Every entry in this file is a machine-learned estimate of what the listed functional would return, not a calculated or measured result. Some random noise has been added.

Q: What is the ML-estimated DFT (r2SCAN) interface segregation energy (lowest-energy interface site minus semiconductor bulk site) for GdSi on Si (110) with Cl at an interstitial site at the interface (remark: an idealized interface)? A: about -6.49 eV.
Next is N occupying one Si site located at the SiGe3 (001)/amorphous SiO2 boundary (remark: an idealized interface; a learned potential made the glass), where ML-estimated DFT (r2SCAN) puts the segregation energy (final minus initial energy as the dopant leaves the semiconductor interior for the best interface site) at -1.47 eV.
For reference, the ML-estimated DFT (r2SCAN) segregation energy per dopant atom for one Mn atom in an interstitial position at the plane of contact between Lu and SiGe (110) (remark: an idealized interface) is -2.61 eV.
Applied to a single Li interstitial where V3Ge (relaxed from COD 1538974) meets Si (100) (remark: an idealized interface), ML-estimated DFT (r2SCAN) gives the segregation energy per dopant atom as about -0.30 eV.
Evaluating the best-site segregation energy (interface minus semiconductor interior) for a single N interstitial at the interface that Si (100) forms with PdGe (remark: an idealized interface) with ML-estimated DFT (r2SCAN) gives -1.2 eV.
[ML-estimated DFT (r2SCAN)] The bulk-to-interface segregation energy for the TaAl3/Si (100) interface with one Ge atom in place of a host Si atom (remark: an idealized interface) is -0.2 eV.
The ML-estimated DFT (r2SCAN) number for the energy of segregation (dopant at the optimal interface site minus dopant in the semiconductor) of the HfNi2Si2/Si (111) heterointerface hosting a single Ni interstitial (remark: an idealized interface) is about -1.5 eV.
The interface segregation energy (lowest-energy interface site minus semiconductor bulk site) for the amorphous Zr0.9Y0.1O1.95/Si (100) interface with one B atom in an interstitial position (remark: an idealized interface; a learned potential made the glass), according to ML-estimated DFT (r2SCAN), is -2.7 eV.
Note on the Al_i defect at the boundary between Si (100) and a film of La (remark: an idealized interface): interface segregation energy (lowest-energy interface site minus semiconductor bulk site) with ML-estimated DFT (r2SCAN) is about -2.7 eV.
This section concerns the Ag (fcc)/Ge (110) interface with the Se_Ge substitutional defect (remark: an idealized interface), whose segregation energy (final minus initial energy as the dopant leaves the semiconductor interior for the best interface site) in ML-estimated DFT (r2SCAN) is -2.2 eV.
